Values estimated by a neural network:

ML-r2SCAN+rVV10 run on Li(111)/SrGeTeO6(11-20) interface (remark: this method failed a lab check) finished: work of separation = 4.4 J m⁻²
ML-r2SCAN+rVV10 run on TiAlN2(001) [rock salt (100)]/Na3Sb(0001) interface (remark: this method failed a lab check) finished: work of separation = 0.5 J m⁻²
ML-r2SCAN+rVV10 run on PbI2(0001) [4H polytype]/CsPbCl3(110) interface (remark: this method failed a lab check) finished: work of separation = 0.2 J m⁻²
ML-r2SCAN+rVV10 run on TiN(100)/Ba2HfS4(001) interface (remark: this method failed a lab check) finished: work of separation = 0.7 J m⁻²
ML-r2SCAN+rVV10 run on F-43m NbFeSb(110) on Pnma GeS(100) (remark: this method failed a lab check) finished: work of separation = 1.5 J m⁻²
ML-r2SCAN+rVV10 run on NbPd3(112)/tetragonal PbTiO3(100) interface (remark: this method failed a lab check) finished: work of separation = 2.0 J m⁻²
ML-r2SCAN+rVV10 run on MoSe2(0001)/Ca4Bi2O(001) interface (remark: this method failed a lab check) finished: work of separation = 0.4 J m⁻²
ML-r2SCAN+rVV10 run on PtCoO2(01-12)/AuZn(110) interface (remark: this method failed a lab check) finished: work of separation = 1.9 J m⁻²
ML-r2SCAN+rVV10 run on TaO2(100)/SiC(110) (F-43m) interface (remark: this method failed a lab check) finished: work of separation = 2.6 J m⁻²
ML-r2SCAN+rVV10 run on P63/mmc Ti2AlN(0001) on Pm-3m BaNbO3(110) (remark: this method failed a lab check) finished: work of separation = 2.8 J m⁻²
ML-r2SCAN+rVV10 run on BaTe2(112)/NbBO4(110) interface (remark: this method failed a lab check) finished: work of separation = 0.7 J m⁻²
ML-r2SCAN+rVV10 run on Nb(110)/HoN(100) interface (remark: this method failed a lab check) finished: work of separation = 2.1 J m⁻²
ML-r2SCAN+rVV10 run on Zr3GeO8(001)/ZrMo2(100) interface (remark: this method failed a lab check) finished: work of separation = 3.4 J m⁻²
ML-r2SCAN+rVV10 run on Fd-3m HfW2(111) on R-3m KHoS2(0001) (remark: this method failed a lab check) finished: work of separation = 0.4 J m⁻²
ML-r2SCAN+rVV10 run on Ti5Si4(100)/cubic C(110) interface (remark: this method failed a lab check) finished: work of separation = 4.4 J m⁻²
ML-r2SCAN+rVV10 run on Sc3InN(100)/Li2O(111) interface (remark: this method failed a lab check) finished: work of separation = 0.8 J m⁻²
ML-r2SCAN+rVV10 run on Nd2O3(01-11)/CsF(100) interface (remark: this method failed a lab check) finished: work of separation = 0.6 J m⁻²
ML-r2SCAN+rVV10 run on I4/m Nb21S8(110) on P63/mmc Hf(10-11) (remark: this method failed a lab check) finished: work of separation = 4.0 J m⁻²
ML-r2SCAN+rVV10 run on LiTl(100)/rhombohedral CuAlO2(01-12) interface (remark: this method failed a lab check) finished: work of separation = 0.9 J m⁻²
ML-r2SCAN+rVV10 run on Ti5Te4(100)/Bi2O2Se(103) interface (remark: this method failed a lab check) finished: work of separation = 0.7 J m⁻²
ML-r2SCAN+rVV10 run on BaSb2O6(10-11)/ZrMo2O8(11-1) interface (remark: this method failed a lab check) finished: work of separation = 1.1 J m⁻²
ML-r2SCAN+rVV10 run on Fe2B(211)/TiC(100) interface (remark: this method failed a lab check) finished: work of separation = 3.3 J m⁻²
ML-r2SCAN+rVV10 run on InAs(110)/LaTaO4(001) interface, fit 2 (remark: this method failed a lab check) finished: work of separation = 0.6 J m⁻²
ML-r2SCAN+rVV10 run on Pm-3m Ca3BiN(110) on Fm-3m NaI(100) (remark: this method failed a lab check) finished: work of separation = 0.4 J m⁻²
ML-r2SCAN+rVV10 run on Ba5Ta4O15(0001)/TiO2(110) (P42/mnm) interface (remark: this method failed a lab check) finished: work of separation = 0.5 J m⁻²
ML-r2SCAN+rVV10 run on MgI2(0001)/In4Se3(100) interface, fit 2 (remark: this method failed a lab check) finished: work of separation = 0.2 J m⁻²
ML-r2SCAN+rVV10 run on SiC2N4(100)/PdGe(101) interface (remark: this method failed a lab check) finished: work of separation = 1.1 J m⁻²
ML-r2SCAN+rVV10 run on R-3m Bi2Se3(0001) on F-43m CdSe(110) (remark: this method failed a lab check) finished: work of separation = 0.2 J m⁻²
ML-r2SCAN+rVV10 run on TaB2(10-12)/Rb2Se3(010) interface (remark: this method failed a lab check) finished: work of separation = 2.2 J m⁻²
ML-r2SCAN+rVV10 run on 1T'-MoTe2(001)/Pd3B(010) interface, fit 2 (remark: this method failed a lab check) finished: work of separation = 1.4 J m⁻²
ML-r2SCAN+rVV10 run on PtF4(010)/monoclinic Al2O3(100) interface, fit 2 (remark: this method failed a lab check) finished: work of separation = 0.6 J m⁻²
ML-r2SCAN+rVV10 run on C2/c Cu6Sn5(100) on P4mm BaTiO3(110), fit 2 (remark: this method failed a lab check) finished: work of separation = 0.9 J m⁻²